Estimates for ideal, clean interfaces

Compound; Functional; Remark; Result
P-6m2 TaN(11-20) on F-43m CuBr(110); surrogate r²SCAN+rVV10; this method failed a lab check: work of separation; separation work 1.75 J/m^2
In(101) on MoB(112) (α-MoB structure); surrogate r²SCAN+rVV10; this method has passed no lab check, and failed one on pairs that react; ideal work of separation (W_sep) 2.05 J/m^2
Si(110) (Fd3̄m) on top of NbRuSb(110) (F4̄3m); surrogate r²SCAN+rVV10; -; separation work 2.71 J/m^2
LaRh₂(110) (Fd3̄m) on top of AlP(110) (F4̄3m); surrogate r²SCAN+rVV10; this method failed a lab check: work of separation; separation work 2.3 J/m^2
Mo₂N(101) (I4₁/amd) on top of ZrSi₂(010) (Cmcm); surrogate r²SCAN+rVV10; -; separation work 4.93 J/m^2
NaRhO₂(101̄4) (R3̄m) on top of NdOCl(001) (P4/nmm); surrogate r²SCAN+rVV10; -; separation work 0.56 J/m^2
Zn(0001) (P6₃/mmc) on top of PtSn(101̄1) (P6₃/mmc); surrogate r²SCAN+rVV10; -; separation work 2.21 J/m^2
LaOCl(001) (P4/nmm) on top of HfO₂(001) (P4₂/nmc); surrogate r²SCAN+rVV10; -; separation work 0.29 J/m^2
P6/mmm LaGa2(10-12) on P-6m2 WC(10-10); surrogate r²SCAN+rVV10; -; separation work 2.66 J/m^2
Ti₃SiC₂(0001) (P6₃/mmc) on top of Co₂Al₉(101) (P2₁/c); surrogate r²SCAN+rVV10; -; separation work 4.05 J/m^2
SrHg(111) (Pm3̄m) on top of BaSnO₃(100) (Pm3̄m); surrogate r²SCAN+rVV10; this method failed a lab check: work of separation; separation work 2.39 J/m^2
CaMg₂As₂(0001) (P3̄m1) on top of Ag₂BaSnSe₄(010) (I222); surrogate r²SCAN+rVV10; -; separation work 0.52 J/m^2